Throughout this document, values are a machine-learned model's estimates of what the named functional would produce, not calculations or measurements. Some random noise has been added.

With the surrogate r2SCAN functional, the work of separation for the Au(001)/IrO2(100) (rutile structure) boundary decorated with 0.80 ML of Ti (remark: not checked against measurements) works out to 0.84 J/m².
The predicted relaxed separation work (lower of the values for leaving the impurity on the film or on the substrate) for the Pd(001)/rock salt-type MgO(110) interface with Ti at a coverage of 1/3 ML (remark: not checked against measurements), using surrogate r2SCAN, is 1.99 J/m2.
When Bi(0001) bonded to V-ended aluminium diboride-type VB2(0001) with Cr at an areal density of 2.4 nm^-2 in between (remark: this method has passed no lab check, and failed one on pairs that react) is treated with surrogate r2SCAN+rVV10, the relaxed work of adhesion is about 2.2 J/m².
The surrogate r2SCAN number for the work of adhesion (energy per area to part the interface into relaxed surfaces, leaving the impurity where the energy is lower) of rock salt-type CaO(001) coated with TiAl(101), with 13.1 atoms/nm² of B at the boundary (remark: not checked against measurements) is 1.06 J/m².
Estimated interfacial work of separation for the Co(0001)/wolframite-type MgWO4(010) boundary decorated with 5.8 atoms/nm² of H (remark: this method failed a lab check: a work of adhesion's change between two substrates) (surrogate r2SCAN+rVV10): 0.40 J/m2.
